SrTiO3/SrTiO3 on NaTa0.75Nb0.25O3(001)
functional: an ML model of a dielectric-dependent hybrid+SOC
remark: this method failed a lab check
VBO (first layer − the second layer): 0.0 eV